Surrogate-model predictions for real and hypothetical materials (not first-principles results)

Ru$_4$In$_{12}$NdSr$_3$ (Cm, no. 8) / ML-r2SCAN / imaginary part of the interband dielectric function at 1.25 eV: 25.8
Ga$_2$AgMg (Pnma, no. 62) / ML-r2SCAN / imaginary part of the interband dielectric function at 1.25 eV: 44.3
Zn$_4$PdSc (F$\bar{4}$3m, no. 216) / ML-r2SCAN / imaginary part of the interband dielectric function at 1.25 eV: 28.8
GePt$_{12}$Cu$_3$ (P4/mmm, no. 123) / ML-r2SCAN / imaginary part of the interband dielectric function at 1.25 eV: 43.6
Ca3Mg4Sc3Ni4 (P321) / ML-r2SCAN / imaginary part of the interband dielectric function at 1.25 eV: 22.8
AgPd$_3$ (Cmmm, no. 65) / ML-r2SCAN / imaginary part of the interband dielectric function at 1.25 eV: 25.9
MgPtZn$_2$ (F$\bar{4}$3m, no. 216) / ML-r2SCAN / imaginary part of the interband dielectric function at 1.25 eV: 10.0
Pt$_4$Pd$_5$Mg$_2$ (P$\bar{1}$, no. 2) / ML-r2SCAN / imaginary part of the interband dielectric function at 1.25 eV: 42.1
CuZrN$_2$ (P4/nmm, no. 129) / ML-r2SCAN / imaginary part of the interband dielectric function at 1.25 eV: 6.3
SnAl$_5$S$_4$ (I4/m, no. 87) / ML-r2SCAN / imaginary part of the interband dielectric function at 1.25 eV: 9.5
TiLa3Ga2B2 (P3m1) / ML-r2SCAN / imaginary part of the interband dielectric function at 1.25 eV: 28.4
Sr3Ca9Ga12Cu4Ge8 (C2/m) / ML-r2SCAN / imaginary part of the interband dielectric function at 1.25 eV: 19.8
Al$_2$Zn$_2$NiCrTi$_2$ (P$\bar{4}$m2, no. 115) / ML-r2SCAN / imaginary part of the interband dielectric function at 1.25 eV: 28.0
GaTaZr$_9$Sb$_3$P (P2$_1$/c, no. 14) / ML-r2SCAN / imaginary part of the interband dielectric function at 1.25 eV: 29.7
Ru$_2$MnV$_5$ (I4/mmm, no. 139) / ML-r2SCAN / imaginary part of the interband dielectric function at 1.25 eV: 40.7
RhGa$_2$Ba$_3$Ge (Imm2, no. 44) / ML-r2SCAN / imaginary part of the interband dielectric function at 1.25 eV: 20.5